Task: estimate the ML-r2SCAN meta-GGA result for Nb₅Zn₄Ni (#123).
Answer: Drude plasma frequency 4.68 eV